Estimates from a network trained on simulations for materials that may not exist (not first-principles results):

Crystal, Symmetry, System, Theory, Remark, Result
GaAsSb (37.5% Sb)/AlGaAs (25% Al) interface grown on Si₀.₄₀₆₂₅Ge₀.₅₉₃₇₅(001), -, -, ML-HSE06 + spin-orbit coupling, this method failed a lab check, conduction band step from GaAs₀.₆₂₅Sb₀.₃₇₅ to Al₀.₂₅Ga₀.₇₅As 0.05 eV
Lu₅Si₃ in contact with Si (110), -, -, ML-DFT-r2SCAN, -, specific interface energy γi 0.83 J/m²
Ni₃Sn, Pm3̄m, -, ML-PBEsol + spin-orbit coupling, -, electrical resistivity at 300 K 36.2 uOhm cm
W₃Al(211), Pm3̄n, -, ML-DFT-r2SCAN, -, surface energy γ 3.28 J/m²
Ti2Nb3B18N, Fd-3m, -, ML-PBEsol + spin-orbit coupling, -, electrical resistivity at 300 K 33.5 uOhm cm
Ga₄AsN₃(010), Pmn2₁, -, ML-DFT-r2SCAN, -, surface energy γ 1.18 J/m²
Rh₄AuAg₄Zn₇Ge₂, P4/mmm, -, ML-DFT-r2SCAN, -, rigidity modulus 39.7 GPa
"amorphous silicon yttrium aluminum oxynitride (Al/(Si+Y+Al) = 0.28, Y/(Si+Y+Al) = 0.27, N/(N+O) = 0.09)", -, -, ML-DFT-HSE06, a learned potential made the glass, predicted gap with tail states 4.96 eV
Te₂SO₇, Pmn2₁, -, ML-r²SCAN+rVV10, -, predicted band-gap energy 3.96 eV
Ba₂Sc₂O₅(100), P2₁/c, -, ML-RPBE, -, E_ads(H) from RPBE 0.59 eV
Mg₂GaAgSe₂S₂, I4̄2m, "fluorine on the sulfur site (F_{S}), in the growth that favours it most", ML-r²SCAN with HSE06 band edges, further charges may be stable, formation energy with the Fermi level at midgap 1.71 eV
Sc₇Zn₈Bi₇Ir₇Pt₃, P1, -, ML-DFT-r2SCAN, -, rigidity modulus 40.9 GPa